{"formula": "MgZnAs2", "sg": "P212121", "xc": "ML-r2SCAN meta-GGA", "static εr": 17.6}